# Approximate values from a learned model for materials that may not exist (not simulated directly)

crystal, symmetry, functional, result
Hf₂CoPt₃Si₄, "P4̄m2, #115", ML-DFT-r2SCAN, interband ε2 at 0.5 eV 29.1
NaNi3O2F6, P-3m1, ML-r²SCAN+U, rms band velocity at the Fermi level 1.41 ×10⁵ m/s